formula	space group	method	remark	result
ErCo(CN)$_6$·4H$_2$O	Cmcm	ML-r2SCAN+rVV10	-	formation energy -0.61 eV/atom
V$_7$Co (110) surface	Im-3m	ML-DFT (r2SCAN)	-	surface energy 2.69 J/m2
tetragonal Ta$_2$B(001)/rock-salt MgO(100) interface	-	ML-r2SCAN+rVV10	this method failed a lab check	work of separation 1.15 J/m²
MgMn2SnO6	R3	ML-r2SCAN+U	-	hole mass 1.35 m_e